Values estimated by a neural network for real and hypothetical materials (not first-principles results):

## YbCuAl2 (Cmcm)
ML-PBEsol + spin-orbit coupling results
ρ(300 K): 15.7 micro-ohm cm